Estimates for ideal, clean interfaces

GaN(110) [F-43m] on top of Ca2SnO4(010) [Pbam] | ML-predicted r2SCAN+rVV10 | interfacial work of separation: 2.48 J/m^2
ScAl3(100) [Pm-3m] on top of LaPd3(100) [Pm-3m] | ML-predicted r2SCAN+rVV10 | interfacial work of separation: 4.94 J/m^2
Ti2AlC(0001) [P6_3/mmc] on top of Pd2Si(0001) [P-62m] | ML-predicted r2SCAN+rVV10 | interfacial work of separation: 4.17 J/m^2
ZrB2(0001) [P6/mmm] on top of TmAu(110) [Pm-3m] | ML-predicted r2SCAN+rVV10 | interfacial work of separation: 3.61 J/m^2